the FeB$_{4}$–InGaP$_{2}$(001) interface was studied in ML-DFT (r2SCAN), where its interface energy equals 1.66 J/m². the HfPd$_{3}$–4H-SiC(0001) interface was studied in ML-DFT (r2SCAN), where its interface energy equals 1.66 J/m². the La$_{3}$In–AlP(001) interface was studied in ML-DFT (r2SCAN), where its interface energy equals -1.21 J/m². the TiCr$_{2}$–CdZnTe$_{2}$(110) interface was studied in ML-DFT (r2SCAN), where its interface energy equals 0.83 J/m². Within ML-DFT (r2SCAN), TiSe on AlN(10-10) is found to have an interface energy of 1.89 J/m². Within ML-DFT (r2SCAN), the ZrNi$_{3}$–H-terminated diamond(001) interface is found to have an interface energy of 2.21 J/m². the RhW$_{2}$–AlGaN$_{2}$(0001) interface was studied in ML-DFT (r2SCAN), where its interface energy equals 1.93 J/m². the LaCu$_{2}$–Ga$_{2}$AsP(001) interface was studied in ML-DFT (r2SCAN), where its interface energy equals -1.33 J/m². Within ML-DFT (r2SCAN), the VPd$_{2}$–H-terminated diamond(111) interface is found to have an interface energy of 0.60 J/m². Within ML-DFT (r2SCAN), the Gd$_{3}$Si$_{5}$–c-BN(001) interface is found to have an interface energy of 3.13 J/m². Ag on 4H-SiC(000-1) was studied in ML-DFT (r2SCAN), where its interface energy equals 2.08 J/m². Within ML-DFT (r2SCAN), the K–GaSb(110) interface is found to have an interface energy of -0.71 J/m².